Surrogate-model predictions

## monoclinic HfO2, Ca_Hf-Mn_Hf pair
estimated HSE06 results
pairing energy (positive means attraction) for (Ca_Hf–Mn_Hf)^1+ formed from Ca_Hf^0 + Mn_Hf^1+: 0.6 eV

## monoclinic ZrO2, Li_i-Li_i pair
ML-estimated HSE06 results
pairing energy (positive means attraction) for neutral pair from neutral constituents: 0.56 eV

## diamond cubic Si [Fd-3m], Sn on Si's site next to interstitial Be
ML-predicted HSE06 results
pairing energy (positive means attraction) for (Sn_Si–Be_i)^0 formed from Sn_Si^0 + Be_i^0: 0.24 eV